Formula; Space group; Theory; Energy separation to the next valence band of the same spin [eV]
Fr2MnCrS4; Fddd; ML-r2SCAN+rVV10; 0.006